Crystal  Symmetry  Case  Theory  Remark  Result
trigonal Bi<sub>4</sub>FeSc<sub>6</sub>YLa<sub>2</sub>P<sub>3</sub>  P3, trigonal  -  ML-r2SCAN+rVV10  -  formation energy from the elements -1.12 eV/atom
trigonal Be<sub>2</sub>SrP<sub>2</sub>  P-3m1, trigonal  neutral phosphorus monovacancy, P-rich  ML-r2SCAN+rVV10  -  defect formation enthalpy ΔH<sub>f</sub> 3.81 eV
1L InSe on an Ag(110) electrode  -  -  ML-r2SCAN+rVV10 with HSE06 band edges  this method failed a lab check  electron injection barrier 0.10 eV
Zn2SnSiN4  Pmn21  (010) surface  ML-r2SCAN  -  VBM depth below vacuum 5.40 eV
(11-1)-oriented monoclinic Fe<sub>3</sub>Tb<sub>4</sub>B<sub>6</sub> surface  C2/m, monoclinic  -  ML-r2SCAN  -  E<sub>vac</sub> − E<sub>F</sub> 2.99 eV
(001)-oriented orthorhombic W<sub>3</sub>TaH<sub>4</sub> surface  Pmm2, orthorhombic  -  an ML model of the study of adsorption in HSE06+D4 (starting from r2SCAN's structures)  -  adsorption energy of hydrogen from HSE06 with the D4 dispersion correction -0.79 eV
β-Al0.5In0.5GaO3/β-AlIn0.5Ga0.5O3 on β-Al0.25Ga1.75O3(001)  -  -  an ML model of a dielectric-dependent hybrid with spin–orbit coupling  this method failed a lab check  conduction band step from β-Al<sub>0.5</sub>In<sub>0.5</sub>GaO<sub>3</sub> to β-AlIn<sub>0.5</sub>Ga<sub>0.5</sub>O<sub>3</sub> 0.17 eV
Pm-3m TlCl(110) covered by P-4m2 CdZnTe<sub>2</sub>(100) [zincblende (110)]  -  -  ML-r2SCAN+rVV10  this method failed a lab check  interfacial work of separation 0.34 J m⁻²
W(110) on a γ-LiAlO2-structured LiAlO<sub>2</sub>(100) substrate  -  -  ML-r2SCAN+rVV10 with HSE06 band edges  -  electron injection barrier 2.28 eV
Ge<sub>23</sub>Sb<sub>10</sub>Se<sub>57</sub>Te<sub>10</sub> glass  -  -  ML-HSE06  a learned potential made the glass  estimated E<sub>g</sub> (without band tails) 2.05 eV
Al0.875Ga0.125As/Al0.25Ga0.75As on GaAs(001)  -  -  ML-HSE06 with spin–orbit coupling  this method failed a lab check  valence band step from Al<sub>0.25</sub>Ga<sub>0.75</sub>As to Al<sub>0.875</sub>Ga<sub>0.125</sub>As -0.37 eV
YGaO<sub>3</sub>/Ba<sub>x</sub>Sr<sub>1−x</sub>TiO<sub>3</sub> (x = 0.5) heterojunction, strained to YInO<sub>3</sub> (001)  -  -  an ML model of a dielectric-dependent hybrid with spin–orbit coupling  this method failed a lab check  conduction band step from YGaO<sub>3</sub> to Ba<sub>0.5</sub>Sr<sub>0.5</sub>TiO<sub>3</sub> -1.85 eV
hexagonal hafnium metal  P6<sub>3</sub>/mmc, hexagonal  dilute solid solution of sulfur  ML-r2SCAN  -  enthalpy of solution from the pure element -0.46 eV
Cs3Au5O4  C2/m  -  ML-r2SCAN  -  estimated energy gap 1.95 eV
YNi on CdTe(001)  -  -  ML-r2SCAN with HSE06 band edges  this method failed a lab check  electron injection barrier 0.08 eV
LuSb24As7S48  Cm  -  ML-HSE06  -  estimated energy gap 1.86 eV